Approximate values from a learned model for known or invented materials (not calculations):

* Fm-3m DyH2(110) on R-3c InF3(10-14): ML-r2SCAN+rVV10 (remark: this method failed a lab check) interface separation energy 2.97 J m-2